According to ML-r2SCAN+rVV10 with HSE06 band edges, a CoCr2O4 (100) (Fd-3m)/BaS (100) (Fm-3m) junction has a VBO (film − the substrate) of -0.43 eV.

At the ML-r2SCAN+rVV10 with HSE06 band edges level, Pnma CaTiO3(100) on Pm-3m SrTiO3(110) shows a VBO (film − the substrate) of -0.43 eV.